Surrogate-model predictions for real and hypothetical materials (not calculations):

Task: estimate the ML-r²SCAN result for Ta2Ge(312) (space group I4/mcm).
Answer: electron work function 4.19 eV

Task: estimate the ML-r2SCAN+rVV10 result for F-43m InP(110) with a P63/mmc TaS2(0001) overlayer (remark: this method failed a lab check).
Answer: W_sep 0.38 J m-2

Q: What does ML-DD-r2SCANH with spin-orbit coupling give for Fe2CdSiSe4 (space group I-42m)?
A: The predicted bandgap energy is 1.88 eV.

Task: estimate the ML-r²SCAN result for the ZnTe(001)–WB interface.
Answer: interface energy E_int 2.05 J m-2